Surrogate-model predictions for known or invented materials

With ML-r²SCAN, we obtain for WIr2 (space group C2/m) an unscreened plasma frequency of 4.67 eV. With ML-RPBE, we obtain for a (110)-oriented surface of AgGaSn7 (space group P-43m, No. 215) a RPBE ΔE_ads(*H) of 0.19 eV. Calculations on MgS4ScY (space group Imma, No. 74) with ML-r2SCAN+rVV10 yield a bulk modulus of 72 GPa. With ML-r²SCAN, we obtain for Na5CuGe2SbP4 (space group P1) a κL (avg., isotopically pure, 300 K, r2SCAN-BTE) of 0.81 W m-1 K-1. With ML-r2SCAN+rVV10, we obtain for an Al3Sc(111)/N-terminated MoN(11−20) stack (remark: this method failed a lab check) a W_sep of 2.36 J/m^2. Calculations on CaInSn3 (space group Imma, No. 74) with ML-r²SCAN yield an unscreened plasma frequency of 5.07 eV. With ML-r²SCAN, we obtain for the indium–strontium anti-site defect pair in F7InRb2Sr (space group Imma, No. 74) (charge: 0) an energy required to interchange two atoms on nearby lattice sites of 0.93 eV. Calculations on glassy BSiGeOx (B:Si:Ge = 46:32:22) with ML-r2SCAN+rVV10 (remark: a learned potential made the glass) yield a ρ of 2.41 g/cm^3. With ML-r2SCAN+rVV10, we obtain for Cu2SeSiTe2 (space group Cmc2_1, No. 36) a modulus of elasticity in shear of 28.7 GPa. With ML-HSE06, we obtain for glassy Si-Al-Sc-O-N (cation ratio Si:Al:Sc = 72:19:9, N/(N+O) = 0.22) (remark: a learned potential made the glass) an estimated E_gap (incl. tail states) of 4.53 eV. With ML-r2SCAN with HSE06 band edges, we obtain for TiIr3 on an α-Ga2O3(0001) substrate (remark: this method failed a lab check) an n-type barrier height of 0.72 eV. Calculations on CoAl(111) on top of MgSiN2(010) with ML-r2SCAN+rVV10 with HSE06 band edges (remark: this method failed a lab check) yield an n-type barrier height of 2.90 eV.